Machine-learning estimates, not calculations

Crystal & System & Method & Result \\
\hline
4H-carborundum & pair made of an antimony-on-silicon substitution and a sulfur-on-silicon substitution & estimated DFT-HSE06 & binding energy (positive if they attract) (between neutral defects) 0.5 eV \\
bromellite (beryllium monoxide) & pair made of a molybdenum-on-beryllium substitution and a bromine-on-oxygen substitution & estimated DFT-HSE06 & binding energy (positive if they attract) (Fermi level at the valence band's top) -1.66 eV \\